All values below are estimates from a machine-learned model of what the named method would give, not calculations or measurements. Some random noise has been added.

According to ML-r2SCAN, the relaxed interfacial work of separation for Au(111)/CuAl2-type Ta2Si(112) with F at 8.0 atoms per nm² between film and substrate (remark: not checked against measurements) equals 0.2 J/m².
Evaluating the relaxed separation work (lower of the values for leaving the impurity on the film or on the substrate) for a layer of Rh(111) on a substrate of Li2O(111) (antifluorite structure) with 7.4e14 atoms/cm² of S sandwiched between them (remark: not checked against measurements) with ML-r2SCAN gives about 0.32 J/m².
In ML-r2SCAN+rVV10, the relaxed film-substrate work of separation associated with the Os(0001)/ZrO2(101) (tetragonal zirconia structure) interface with H at an areal density of 4.4 nm^-2 (remark: this method failed a lab check: a work of adhesion's change between two substrates) is 1.3 J/m².
For Ti-ended Ti2AlN(0001) (211 MAX structure) covered first with 13.1 B atoms per square nanometre and then with Ir(111) (remark: this method has passed no lab check, and failed one on pairs that react), the relaxed separation energy per unit area at the ML-r2SCAN+rVV10 level of theory is 4.79 J/m².
Method: ML-r2SCAN; property: relaxed work of separation; structure: RhSi(110) (FeSi structure) coated with Pb(001), with 1.1e15 Mg atoms per square centimetre at the boundary (remark: not checked against measurements); value: about 1.0 J/m2.
Applied to the interface between Ce(111) and C54-type TiSi2(111) containing 13.4 atoms/nm² of C (remark: this method has passed no lab check, and failed one on pairs that react), ML-r2SCAN+rVV10 gives the work of separation as 1.54 J/m2.
In the ML-r2SCAN description of the interface between Bi(0001) and B-ended ZrB2(0001) (aluminium diboride structure) containing 0.57 ML of S (remark: not checked against measurements), the separation energy per unit area (after relaxation, impurity kept on the side that minimizes the energy) is about 0.4 J/m².
